Machine-learning estimates, not calculations

Formula & Theory & Remark & Work of separation [J/m²] \\
\hline
P6$_3$/mmc neodymium(0001) with a P6$_3$/mmc tantalum disulfide (0001) overlayer & surrogate r2SCAN+rVV10 & - & 2.5 \\
I4$_1$/a calcium tungstate (101) with a R$\bar{3}$m LaCuO$_2$(01$\bar{1}$2) overlayer & surrogate r2SCAN+rVV10 & - & 1 \\
P6/mmm magnesium diboride (0001) with an I4/m Ti$_5$Te$_4$(100) overlayer & surrogate r2SCAN+rVV10 & - & 2 \\
Fm$\bar{3}$m rubidium selenide (111) with a P3$_1$21 gallium arsenate (0001) overlayer & surrogate r2SCAN+rVV10 & - & 1.2 \\
Pm$\bar{3}$m Sr$_3$SnO(110) with a Fm$\bar{3}$m silver(100) overlayer & surrogate r2SCAN+rVV10 & - & 1.1 \\
P$\bar{3}$m1 zirconium disulfide (0001) with a Fd$\bar{3}$m LiZn(111) overlayer & surrogate r2SCAN+rVV10 & this method failed a lab check: work of separation & 1 \\
F$\bar{4}$3m zinc telluride (100) with a C2/m titanium monoxide (20$\bar{1}$) overlayer & surrogate r2SCAN+rVV10 & this method failed a lab check: work of separation & 1.3 \\
Ru(0001) on CaTiO3(001) (orthorhombic perovskite structure) & surrogate r2SCAN+rVV10 & this method failed a lab check: a work of adhesion's change between two substrates & 1.3 \\
Cmcm Y$_3$Ge$_4$(001) with a P6/mmm magnesium diboride (10$\bar{1}$1) overlayer & surrogate r2SCAN+rVV10 & - & 1.8 \\
Pm-3n Nb3Au(100) on Fd-3m HfMo2(110) & surrogate r2SCAN+rVV10 & - & 4.6 \\
Fm$\bar{3}$m cobalt disilicide (110) with a P6$_3$/m Nb$_3$S$_4$(10$\bar{1}$0) overlayer & surrogate r2SCAN+rVV10 & - & 2.1 \\
FeB-structured hafnium monosilicide (210) covered by ruthenium aluminide (110) & surrogate r2SCAN+rVV10 & this method has passed no lab check, and failed one on pairs that react & 3.8 \\
Pbcm CaNb2O4(100) on Pm-3m TlBr(110) & surrogate r2SCAN+rVV10 & - & 0.8 \\
P4/nmm barium hydride iodide (001) with a P6$_3$/mmc titanium monoselenide (10$\bar{1}$0) overlayer & surrogate r2SCAN+rVV10 & this method failed a lab check: work of separation & 0.2 \\
Fm$\bar{3}$m thorium monoselenide (100) with a Cmcm scandium monosilicide (111) overlayer & surrogate r2SCAN+rVV10 & - & 1.5 \\
Fm-3m Cu(110) on Pm-3n Nb3Pt(100) & surrogate r2SCAN+rVV10 & - & 3.9 \\
Pm$\bar{3}$m PdCu$_3$(100) with a Cmcm zirconium disilicide (001) overlayer & surrogate r2SCAN+rVV10 & - & 3.3 \\
Fm-3m HfC(100) on Pm-3m HfRu(110) & surrogate r2SCAN+rVV10 & - & 3.1 \\
Fm-3m Yb(100) on P-43n Ag3PO4(100) & surrogate r2SCAN+rVV10 & this method failed a lab check: work of separation & 3.1 \\
K(110) on Nb2C(0001) (anti-CdI2 structure) & surrogate r2SCAN+rVV10 & this method has passed no lab check, and failed one on pairs that react & 1 \\
Pm$\bar{3}$m lanthanum tristannide (110) with a P$\bar{6}$m2 LiPd(0001) overlayer & surrogate r2SCAN+rVV10 & - & 2.2 \\
Pm$\bar{3}$m Cu$_3$Au(110) with a Fm$\bar{3}$m gold(100) overlayer & surrogate r2SCAN+rVV10 & - & 3 \\
P4/nmm NaMgAs(101) on Pm-3m RbGeI3(110) & surrogate r2SCAN+rVV10 & - & 0.3 \\
R$\bar{3}$m sodium bifluoride (01$\bar{1}$2) with a P$\bar{3}$1m ditantalum nitride (10$\bar{1}$0) overlayer & surrogate r2SCAN+rVV10 & this method failed a lab check: work of separation & 0.9 \\